Learned estimates of DFT results for materials that may not exist:

cobalt aluminide (110) coating on hafnium silicate (100) / ML-r2SCAN+rVV10 with HSE06 band edges / Schottky barrier Φn: 2.63 eV
amorphous Si45Sb5Se31S19 / ML-r2SCAN+D3 (remark: a learned potential made the glass) / formation energy E_f: -0.30 eV atom⁻¹
indium nitride (0001)A deposited on hafnium trisulfide (001) / ML-r2SCAN+rVV10 (remark: this method failed a lab check) / work of interfacial separation: 0.99 J m⁻²
Y2Au/6H-SiC(0001) interface / ML-r2SCAN with HSE06 band edges (remark: this method failed a lab check) / Schottky barrier Φn: 0.97 eV
In0.75Ga0.25As/In0.3125Ga0.6875Sb heterostructure on a (001) GaSb substrate / ML-HSE06 + spin-orbit coupling (remark: this method failed a lab check) / VBO (first layer − the second layer): -0.60 eV
CaY7Zr12Cu16 (space group P6mm, No. 183) / ML-r²SCAN / enthalpy of formation: -0.13 eV atom⁻¹
MnInThBr6 (space group P-1) / ML-r2SCAN+rVV10 / enthalpy of formation: -1.45 eV atom⁻¹
K2Pt (space group Fm-3m, No. 225), (110) face / ML-r²SCAN / γ_surf: 0.27 J m⁻²
La10AsHS21 (space group P42/m, No. 84) / ML-r²SCAN / enthalpy of formation: -1.94 eV atom⁻¹
Fe60Ni20B20 glass / ML-r²SCAN (remark: a learned potential made the glass; the modulus is about 15% above a fully relaxed glass's) / tensile modulus: 165 GPa
a-Al2O3–largely disordered Zn3Ca interface, interfacial oxygen 4.5 nm⁻² / ML-r²SCAN (remark: a learned potential made the glass; this method failed a lab check) / effective work function of the metal on the dielectric: 3.68 eV
PtAsSe (space group Pca21, No. 29) / ML-r2SCAN, quasi-harmonic to first order / r²SCAN orientation-averaged coefficient of linear thermal expansion at 300 K: 9.2 ppm/°C
CoTi4N3 (space group P63/mmc, No. 194), (10-10) face / an ML model of the study of adsorption in HSE06 (starting from r2SCAN's structures) / Ead of N using HSE06: -1.82 eV
FrCsPd3Se4 (space group Fddd, No. 70), neutral Se-site vacancy (V_Se), Se-rich / ML-r²SCAN / defect formation enthalpy ΔHf: 2.42 eV
ordered Cs2.25Rb0.75SmP2S8 (space group P-1, No. 2) / ML-r²SCAN / ion-clamped dielectric constant (r²SCAN): 3.91
Ni5Zn4Ga (space group P4/mmm, No. 123) / ML-r²SCAN / ωp: 5.76 eV
a-ZrO2–Tc3Ir interface / ML-r²SCAN (remark: a learned potential made the glass; this method failed a lab check) / effective work function of the metal on the dielectric: 4.36 eV
dicobalt silicide (101) on top of strontium carbonate (001) / ML-r2SCAN+rVV10 with HSE06 band edges (remark: this method failed a lab check) / Schottky barrier Φn: 2.66 eV
C15H18ClNO4Se (space group P21, No. 4) / ML-r2SCAN+rVV10 / average electron effective mass: 7.4 m_e
platinum(001) coating on TiSi-terminated pentatitanium trisilicide (10−11) / ML-r2SCAN+rVV10 (remark: this method failed a lab check) / work of separation (WoS): 5.31 J m⁻²
Se6NiAu2 (space group Immm, No. 71), neutral Se-site vacancy (V_Se), Se-rich / ML-r²SCAN / defect formation enthalpy ΔHf: 0.72 eV
a-ZrO2–Sc3Mo interface, interfacial oxygen 4.5 nm⁻² / ML-r²SCAN (remark: a learned potential made the glass) / work of adhesion Wad for rigid separation: 4.38 J m⁻²
Mg2CdIn6Sn3As12 (space group P6/m, No. 175) / ML-r²SCAN / enthalpy of formation: -0.32 eV atom⁻¹
Nb, dilute Y impurity / ML-r²SCAN / solution energy relative to the elemental solute: 1.49 eV
CaAgAs (space group P4/nmm, No. 129), Ag-site vacancy (V_Ag), in the growth that favours it most / ML-r2SCAN with HSE06 band edges (remark: further charges may be stable) / defect formation energy with EF halfway between the VBM and CBM: -0.10 eV
TeS2 (space group P21212, No. 18), (101) face / ML-r2SCAN+rVV10 / IP: 5.69 eV
Cu2HgSiTe2Se2 (space group C2, No. 5), substitutional Sc impurity at the Se site (Sc_Se) / ML-HSE06 (remark: further charges may be stable) / (0/-1) defect level above the top of the valence band: 0.61 eV
MgNi3CoO6 (space group C2) / ML-r2SCAN+U / enthalpy of formation: -1.45 eV atom⁻¹
amorphous 32.3In2O3·18P2O5·30.1SiO2·19.5SnO2 / ML-r²SCAN (remark: a learned potential made the glass) / dielectric constant κ (static): 9.7
Pb(111) on Mo2N(100) (anti-anatase structure) / ML-r2SCAN+rVV10 (remark: this method failed a lab check) / work of separation (WoS): 1.75 J m⁻²
ordered MgGeSb0.5P1.5 (space group C2, No. 5) / ML-HSE06 / predicted Eg: 1.61 eV
Sc4InC2Bi (space group P-6m2, No. 187) / ML-r²SCAN / ωp: 4.43 eV